These calculated values have been blurred a little, so none is exact

crystal  space group  system  method  remark  result
rutile TiO2  P42/mnm  nearest-neighbor pair of a vacant O site and Al substituting for Ti  approximate HSE06  sensitive to the host's soft mode  pair binding energy at total charge +1 -0.01 eV
zinc-blende GaAs  -  Si on the As site beside Ga replacing an As atom  approximate HSE06  -  complex binding energy for total charge -2 -0.18 eV
InGaZnO4  P2/m  missing indium atom beside zinc on the gallium site, an ordered alloy  approximate HSE06  Zn_Ga–v_In can rearrange into a lower defect  binding energy of the pair in charge state -3 -0.75 eV
wurtzite GaN  P63mc  Li replacing a Ga atom beside Al in place of one Ga atom  approximate HSE06  -  binding energy (positive if they attract) (Al_Ga(0) + Li_Ga(+1) → Al_Ga–Li_Ga(+1)) 0.16 eV
Hf0.5Zr0.5O2 in hafnia's polar orthorhombic form, with Hf and Zr in alternate (001) planes  -  Al_Hf-Y_Zr complex  approximate HSE06  the host may rearrange around Al_Hf–Y_Zr(0)  association energy for Al_Hf(0) + Y_Zr(0) → Al_Hf–Y_Zr(0) 1.11 eV
ZrSiO4  I41/amd  complex of F at an O site and F on the O site  approximate HSE06  the host may rearrange around F_O–F_O(-1); the host may rearrange around F_O(-1)  energy gain upon F_O(-1) + F_O(0) → F_O–F_O(-1) 0.99 eV
diamond cubic Si  -  complex of an extra Na atom between lattice sites and Ga at a site normally held by Si at nearest-neighbour separation  approximate HSE06  -  complex binding energy with E_F at mid-gap 0.34 eV
θ-Al2O3  -  nearest-neighbour pair of a single Mg atom replacing Al and Mg substituting for Al  approximate HSE06  -  energy gain upon Mg_Al(0) + Mg_Al(0) → Mg_Al–Mg_Al(0) 0.2 eV
wurtzite ZnO  P63mc  Cl_O-S_O complex  approximate HSE06  -  energy gain upon Cl_O(+1) + S_O(0) → Cl_O–S_O(+1) -0.1 eV
polar orthorhombic HfO2  -  Y occupying one Hf site and a single Y atom replacing Hf side by side  approximate HSE06  the host may rearrange around Y_Hf–Y_Hf(+2); the host may rearrange around Y_Hf(+1)  complex binding energy, Y_Hf(+1) + Y_Hf(+1) → Y_Hf–Y_Hf(+2) 0.07 eV
germanium  -  nearest-neighbour pair of a single In atom replacing Ge and the In_Ge substitutional defect  approximate HSE06  -  neutral binding energy 0.18 eV
cubic InP  F-43m  nearest-neighbor pair of N replacing a P atom and Be at an In site  approximate HSE06  -  equilibrium binding energy at the valence band's top 0.38 eV